Estimates, from a fitted model

Columns: ML-estimated volume per atom [Å³]; ML-estimated highest zone-center phonon frequency [cm⁻¹]
CuCr$_{0.74}$Ti$_{1.26}$Se$_{4}$ 19.92, 305
ScHWSeO$_{7}$ 13.20, 1600
BaAl$_{2}$GeSe$_{3}$S$_{2}$ 25.7, 465
LuH$_{2}$SeClO$_{7}$ 13.11, 2070
Al$_{2}$Ca$_{4}$Cl$_{3}$Fe$_{8}$KO$_{18}$ 13.82, 805
CeZnSn 25.4, 202
Ag$_{2}$FeC$_{5}$N$_{6}$O 16.95, 2299
Na$_{2}$KHoF$_{6}$ 15.29, 512